Estimated by a model fitted to DFT

1. baddeleyite-type HfO2, first-neighbour pair formed by Sn on the Hf sublattice and Ni on the Hf sublattice: estimated HSE06 binding energy associated with Ni_Hf(-2) + Sn_Hf(0) → Ni_Hf–Sn_Hf(-2) 0.15 eV
2. α-Al2O3, interstitial H next to an extra, interstitial Li atom: ML-HSE06 binding energy (positive if they attract) (H_i(+1) + Li_i(+1) → H_i–Li_i(+2)) -0.13 eV
3. 4H-SiC in P63mc, F_i defect directly beside an extra Mn atom between lattice sites: ML-predicted HSE06 binding energy, neutral complex from neutral partners 3.19 eV